Machine-learning estimates, not calculations

| crystal | space group | system | functional | remark | result |
|---|---|---|---|---|---|
| zinc-blende indium phosphide | - | substitutional C on the P site paired with the vanadium interstitial | estimated hybrid DFT (HSE06) | shallow levels aren't counted | double donor level (2+/+) above E_v 0.73 eV |
| β-silicon nitride | - | vacancy–vacancy complex (V_N–V_Si) | ML-predicted hybrid DFT (HSE06) | shallow levels aren't counted | transition level (3-/5-) above E_v 5.75 eV |
| zinc-blende GaAs | F-43m | P on Ga's site next to interstitial Cu | ML-estimated hybrid DFT (HSE06) | shallow levels aren't counted | transition level (3+/+) above E_v 0.25 eV |
| ceria (CeO2) | - | Al–Se complex (Al_Ce–Se_O) | estimated hybrid DFT (HSE06) | shallow levels aren't counted | transition level (7+/5+) above E_v 0.39 eV |
| ordered Hf0.5Zr0.5O2 | Pc, monoclinic | Na–O complex (Na_i–O_i), ordered alloy structure | ML-predicted hybrid DFT (HSE06) | shallow levels aren't counted | transition level (+/-) above E_v 2.05 eV |
| alpha-quartz germanium dioxide | - | B–Si complex (B_Ge–Si_Ge) | ML-estimated hybrid DFT (HSE06) | shallow levels aren't counted | donor level (+/0) above E_v 0.66 eV |
| ferroelectric orthorhombic hafnium oxide | - | B–H complex (B_Hf–H_i) | ML-predicted hybrid DFT (HSE06) | shallow levels aren't counted | donor level (+/0) above E_v 0.81 eV |
| 4H-silicon carbide | - | Se–H complex (Se_Si–H_i) | ML-estimated hybrid DFT (HSE06) | shallow levels aren't counted | acceptor level (0/-) above E_v 2.61 eV |
| C | Fd-3m | Mn on C's site next to Si on C's site | ML-hybrid DFT (HSE06) | shallow levels aren't counted | double donor level (2+/+) above E_v 0.78 eV |
| CuAu-I ordered In0.5Ga0.5As | P-4m2, tetragonal | C–P complex (C_In–P_In), ordered alloy structure | ML-predicted hybrid DFT (HSE06) | shallow levels aren't counted | triple donor level (3+/2+) above E_v 0.11 eV |
| α-quartz SiO2 | P3221 | vacancy of O next to interstitial H | surrogate hybrid DFT (HSE06) | shallow levels aren't counted | transition level (3+/+) above E_v 1.3 eV |
| hexagonal La2O3 | P-3m1 | Hf on La's site next to interstitial C | estimated hybrid DFT (HSE06) | shallow levels aren't counted | transition level (+/-) above E_v 3.45 eV |
| 2H-molybdenum disulfide | - | Mg–O complex (Mg_Mo–O_i) | ML-hybrid DFT (HSE06) | shallow levels aren't counted | acceptor level (0/-) above E_v 0.54 eV |
| cubic Y2O3 | Ia-3 | Zn on Y's site next to interstitial Mn | ML-hybrid DFT (HSE06) | shallow levels aren't counted | donor level (+/0) above E_v 3.05 eV |
| α-gallium nitride | - | Ba–vacancy complex (Ba_Ga–V_Ga) | estimated hybrid DFT (HSE06) | shallow levels aren't counted | acceptor level (0/-) above E_v 1.75 eV |
| wurtzite aluminum nitride | P63mc, hexagonal | Al vacancy paired with the vanadium interstitial | estimated hybrid DFT (HSE06) | shallow levels aren't counted | double donor level (2+/+) above E_v 1.67 eV |